# Predictions of a model fitted to DFT for materials that may not exist

When PtCoZn3Al3 in Pm-3n is calculated with ML-DFT (r2SCAN), the cohesive energy is 3.52 eV per atom.